Machine-learning estimates for known or invented materials (not first-principles results).

According to ML-r2SCAN+rVV10, CuAu (101) deposited on X1 oxyorthosilicate-structured La2SiO5 (100) (remark: this method failed a lab check) has an interface separation energy of 0.9 J/m². According to ML-r2SCAN+rVV10, the (211) AgCu2AsSe4 surface (space group I-42m, #121) has a specific surface energy of 0.5 J/m². At the ML-DFT (r2SCAN) level, the (100) Be2InSbN4 surface (space group Pmn21, #31) shows a specific surface energy of 1.3 J/m². At the ML-r2SCAN with HSE06 band edges level, N-terminated diamond (001) covered by RhSb (remark: this method failed a lab check) shows an electron Schottky barrier of 3.3 eV. At the ML-DFT (r2SCAN) level, LaTaO4 (space group I41/a, #88) (calculated at 300 K) shows a lattice contribution to thermal conductivity in the isotopically pure limit of 3 W/(m K). At the ML-DFT (r2SCAN) level, Ba4PtZn3 (space group Pmm2) shows a formation energy of -0.4 eV atom⁻¹. According to ML-DFT (r2SCAN), Ba2CaPd2 (space group Immm) has a K0 of 30 GPa. According to ML-r2SCAN+rVV10 with HSE06 band edges, Au (111) deposited on rock salt-structured ScN (001) has an electron Schottky barrier of 0.2 eV. At the ML-r2SCAN+rVV10 with HSE06 band edges level, Bi2Te3 monolayer on an IrTe2 electrode (remark: this method failed a lab check) shows an electron Schottky barrier of -0.2 eV. According to ML-DFT (r2SCAN), a-Zn0.74Zr0.17W0.09O1.35 (remark: a learned potential made the glass) has a total dielectric constant (electronic + ionic) of 16. According to ML-DFT (r2SCAN), PdS2 (space group Fd-3m, #227) (temperature: 300) has an isotopically pure average lattice thermal conductivity at 300 K (r2SCAN, BTE) of 25 W/(m K). At the ML-DFT (r2SCAN) level, the (100) LiH5C3O4 surface (space group P21/c, #14) shows a specific surface energy of 0.2 J/m².